Task: estimate the ML-DFT (r2SCAN) result for the Sc$_{5}$Sn$_{3}$/c-BN (001) metal-semiconductor junction.
Answer: energy per unit interface area 2.3 J m⁻²

Task: estimate the ML-DFT (r2SCAN) result for Ca5Au2 on InAlP2(110).
Answer: energy per unit interface area -1.0 J m⁻²

Task: estimate the ML-DFT (r2SCAN) result for the Hf/AlN (10$\bar{1}$0) metal-semiconductor junction.
Answer: energy per unit interface area 0.7 J m⁻²

Q: What does ML-DFT (r2SCAN) give for the TiC/Si (110) metal-semiconductor junction, with Ge segregated at the interface?
A: The energy per unit interface area is 0.7 J m⁻².